{"compound": "amorphous Zr-Hf-Ta-O (cation ratio Zr:Hf:Ta = 76:16:8)", "method": "ML-DFT (r2SCAN)", "remark": "a learned potential made the glass", "static dielectric constant": 23.1}
{"compound": "amorphous B-La-Hf-Ta-O (cation ratio B:La:Hf:Ta = 64:17:12:7)", "method": "ML-DFT (r2SCAN)", "remark": "a learned potential made the glass", "static dielectric constant": 9.9}
{"compound": "amorphous Si24.2Al10.2Ca8.1O28.7N28.7", "method": "ML-DFT (r2SCAN)", "remark": "a learned potential made the glass", "static dielectric constant": 9.2}
{"compound": "amorphous Hf-Ta-Al-O (cation ratio Hf:Ta:Al = 61:34:5)", "method": "ML-DFT (r2SCAN)", "remark": "a learned potential made the glass", "static dielectric constant": 18.4}
{"compound": "amorphous Si36.3Sr4.5O23.7N35.5", "method": "ML-DFT (r2SCAN)", "remark": "a learned potential made the glass", "static dielectric constant": 7.9}
{"compound": "amorphous Sn-Ge-Ga-O (cation ratio Sn:Ge:Ga = 58:33:9)", "method": "ML-DFT (r2SCAN)", "remark": "a learned potential made the glass", "static dielectric constant": 12.4}
{"compound": "amorphous Sb-Se-Si (29 at.% Se and 21 at.% Si, balance Sb)", "method": "ML-DFT (r2SCAN)", "remark": "a learned potential made the glass", "static dielectric constant": 21.9}
{"compound": "amorphous Si36.9Mg2.4O29.8N31", "method": "ML-DFT (r2SCAN)", "remark": "a learned potential made the glass", "static dielectric constant": 6.65}
{"compound": "amorphous IWO (In:W = 67:33)", "method": "ML-DFT (r2SCAN)", "remark": "a learned potential made the glass", "static dielectric constant": 15.2}
{"compound": "amorphous La29Ti9.7O58.3N3.1", "method": "ML-DFT (r2SCAN)", "remark": "a learned potential made the glass", "static dielectric constant": 25.2}
{"compound": "amorphous Ti52Ta24Al24 oxide", "method": "ML-DFT (r2SCAN)", "remark": "a learned potential made the glass", "static dielectric constant": 20.2}
{"compound": "amorphous Hf-Sc-O (cation ratio Hf:Sc = 84:16)", "method": "ML-DFT (r2SCAN)", "remark": "a learned potential made the glass", "static dielectric constant": 19.4}